{"compound": "rhombohedral BaTiO3(11-20) contacted by fcc Rh(110)", "method": "ML-r²SCAN+rVV10 with HSE06 band edges", "remark": "this method failed a lab check", "Schottky barrier height for electrons [eV]": 0.6}
{"compound": "trigonal BaMg2P2(0001) contacted by cubic MgPd(100)", "method": "ML-r²SCAN+rVV10 with HSE06 band edges", "remark": "this method failed a lab check", "Schottky barrier height for electrons [eV]": 0.5}
{"compound": "orthorhombic CaCl2(100) contacted by hexagonal LaGa2(0001)", "method": "ML-r²SCAN+rVV10 with HSE06 band edges", "remark": "this method failed a lab check", "Schottky barrier height for electrons [eV]": 1.8}
{"compound": "Pm-3m Ti3AlN(111) on P4/nmm PrOI(001), fit 2", "method": "ML-r²SCAN+rVV10 with HSE06 band edges", "remark": "this method failed a lab check; 4f levels left out", "Schottky barrier height for electrons [eV]": 1.0}
{"compound": "cubic AlAs(111)A contacted by cubic ScPt3(111)", "method": "ML-r²SCAN+rVV10 with HSE06 band edges", "remark": "this method failed a lab check", "Schottky barrier height for electrons [eV]": 1.0}
{"compound": "SiC(110) (F-43m) contacted by cubic ScAl3(110)", "method": "ML-r²SCAN+rVV10 with HSE06 band edges", "remark": "this method failed a lab check", "Schottky barrier height for electrons [eV]": 0.6}
{"compound": "trigonal Se(10-10) contacted by trigonal TiTe2(0001)", "method": "ML-r²SCAN+rVV10 with HSE06 band edges", "remark": "this method failed a lab check", "Schottky barrier height for electrons [eV]": 1.1}
{"compound": "double perovskite Ca3WO6(10-1) contacted by fcc Al(111)", "method": "ML-r²SCAN+rVV10 with HSE06 band edges", "remark": "this method failed a lab check", "Schottky barrier height for electrons [eV]": 0.4}
{"compound": "Ruddlesden-Popper Ba2ZrS4(001) contacted by hexagonal Pt2Si3(10-10)", "method": "ML-r²SCAN+rVV10 with HSE06 band edges", "remark": "this method failed a lab check", "Schottky barrier height for electrons [eV]": -0.6}
{"compound": "tetragonal AgAlSe2(101) contacted by orthorhombic Y3Ge4(001)", "method": "ML-r²SCAN+rVV10 with HSE06 band edges", "remark": "this method failed a lab check", "Schottky barrier height for electrons [eV]": 0.6}
{"compound": "Pm-3m ErMg(100) on Ia-3 Dy2O3(110)", "method": "ML-r²SCAN+rVV10 with HSE06 band edges", "remark": "this method failed a lab check; 4f levels left out", "Schottky barrier height for electrons [eV]": 0.8}
{"compound": "tetragonal TeO2(101) contacted by orthorhombic ZrGe2(010)", "method": "ML-r²SCAN+rVV10 with HSE06 band edges", "remark": "this method failed a lab check", "Schottky barrier height for electrons [eV]": 1.4}
{"compound": "tetragonal Bi2O2Se(103) contacted by fcc Au(100)", "method": "ML-r²SCAN+rVV10 with HSE06 band edges", "remark": "this method failed a lab check", "Schottky barrier height for electrons [eV]": -0.2}
{"compound": "I4/mcm Ni2B(101) on R-3m KYS2(10-14), fit 2", "method": "ML-r²SCAN+rVV10 with HSE06 band edges", "remark": "this method failed a lab check", "Schottky barrier height for electrons [eV]": 1.1}
{"compound": "rock-salt MgO(100) contacted by hexagonal NbSi2(0001)", "method": "ML-r²SCAN+rVV10 with HSE06 band edges", "remark": "this method failed a lab check", "Schottky barrier height for electrons [eV]": 2.8}
{"compound": "hexagonal WSe2(0001) contacted by TiSi2(010) (Cmcm)", "method": "ML-r²SCAN+rVV10 with HSE06 band edges", "remark": "this method failed a lab check", "Schottky barrier height for electrons [eV]": 0.4}
{"compound": "cubic CdF2(111) contacted by orthorhombic Ru2Si(100), lattice match 3", "method": "ML-r²SCAN+rVV10 with HSE06 band edges", "remark": "this method failed a lab check", "Schottky barrier height for electrons [eV]": 0.4}
{"compound": "Fd-3m YIr2(111) on P63mc ZnS(10-10) [4H polytype]", "method": "ML-r²SCAN+rVV10 with HSE06 band edges", "remark": "this method failed a lab check", "Schottky barrier height for electrons [eV]": 1.2}
{"compound": "R-3m Bi4Se3(0001) on Fm-3m CaS(100), fit 2", "method": "ML-r²SCAN+rVV10 with HSE06 band edges", "remark": "this method failed a lab check", "Schottky barrier height for electrons [eV]": 2.2}
{"compound": "antifluorite Be2C(111) contacted by 1T-PdTe2(0001)", "method": "ML-r²SCAN+rVV10 with HSE06 band edges", "remark": "this method failed a lab check", "Schottky barrier height for electrons [eV]": 1.7}
{"compound": "cubic SiGe(110) contacted by cubic ScPt(110)", "method": "ML-r²SCAN+rVV10 with HSE06 band edges", "remark": "this method failed a lab check", "Schottky barrier height for electrons [eV]": 0.7}
{"compound": "Fm-3m TiN(100) on Pnnm CaCl2(110), fit 4", "method": "ML-r²SCAN+rVV10 with HSE06 band edges", "remark": "this method failed a lab check", "Schottky barrier height for electrons [eV]": 1.4}
{"compound": "tetragonal WO3(001) contacted by orthorhombic W2C(010)", "method": "ML-r²SCAN+rVV10 with HSE06 band edges", "remark": "this method failed a lab check", "Schottky barrier height for electrons [eV]": -0.9}
{"compound": "rhombohedral KSmS2(10-14) contacted by fcc Au(111)", "method": "ML-r²SCAN+rVV10 with HSE06 band edges", "remark": "this method failed a lab check; 4f levels left out", "Schottky barrier height for electrons [eV]": 1.2}